compound; symmetry; case; method; remark; result
Rh8Te; I4/mmm; -; ML-DFT (r2SCAN); -; interband imaginary permittivity ε″ at 3 eV 15.6
YGe3(010) grown on Ag(100); -; -; ML-r²SCAN+rVV10; -; shortest interatomic distance across the interface 2.68 angstrom
TiTa2O7; P42/n; -; ML-DFT (r2SCAN); -; valence-band separation Ev1 − Ev2 0.000 eV
SrK2MoF6; Fm-3m; -; ML-r²SCAN+U; -; vibrational free energy at 200 K 9.0 meV/atom
Ca4Ti2Ta3N9; P2/m; -; ML-DFT (r2SCAN); -; interband imaginary permittivity ε″ at 1 eV 3.03
Th5AsSe4; Immm; -; ML-DFT-PBEsol; -; theoretical density 10.0 g/cm³
CaCu3Co4O12; Im-3; -; ML-r²SCAN+U; -; optical absorption per unit volume of a small spherical particle in water between 700 and 1350 nm 2.35 μm²/μm³
LaRu2AuB2; Cmmm; -; ML-DFT (r2SCAN); -; average sound velocity 3.28 km/s
Mo2Se3O; P3m1; -; ML-r²SCAN+rVV10; -; vl 3.93 km/s
Y(SH)2Cl; P21/m; -; ML-r²SCAN shifted to the HSE06 gap + SOC; -; absorption coefficient at 589 nm from direct transitions 0.0 per μm
LaVSn; P4/nmm; -; ML-DFT (r2SCAN); -; worst-axis ρ0λ 99 ×10⁻¹⁶ Ω m²
Sb4P3; R-3m; -; ML-r²SCAN+rVV10; -; elastic tensor component C12 35 GPa
Cu2Pd3Rh2; C2/m; -; ML-DFT (r2SCAN); -; ħω_p (intraband, unscreened) 3.98 eV
BaMoI3Cl3; Cm; -; ML-r²SCAN+U+rVV10; -; magnetization 0.052 T
LaTa2TiCu3; Fm-3m; -; ML-DFT (r2SCAN); -; optical reflectivity R at 450 nm 52.5 %
NHSe2O4F2; Pc; -; ML-r²SCAN+rVV10 shifted to the HSE06 gap; -; absorption threshold for vertical transitions at α = 1 μm⁻¹ 5.34 eV
Ba2Cd2F9; Pnma; neutral Vac_Cd center, Cd-rich; ML-DFT (r2SCAN); -; change in total magnetic moment -0.13 μB
La3ScCr4O16; P-4; -; ML-r²SCAN+U; -; maximum on-site magnetic moment 0.89 μB
Sc5Co4Ga; P4/mmm; -; ML-DFT (r2SCAN); -; E_coh 4.58 eV/atom
GePtSe4; P2/m; -; ML-r²SCAN+rVV10; -; theoretical density 7.26 g/cm³
Ca2V2O7; Cmc21; neutral Va_V center, V-rich; ML-DFT (r2SCAN); -; defect formation energy without geometry optimisation 16.9 eV
Al4As2O9; Pbam; at 300 K; ML-DFT (r2SCAN); -; lattice thermal conductivity κL for 100 nm grains 8.6 W/(m K)
CaLa2Sn5; Cmcm; -; ML-DFT (r2SCAN); -; real part of the dielectric constant at a wavelength of 633 nm -1.9
Re(10-10)/MgWO4(010) stack; -; -; ML-r²SCAN+rVV10 with HSE06 band edges; this method failed a lab check; hole barrier height 4.39 eV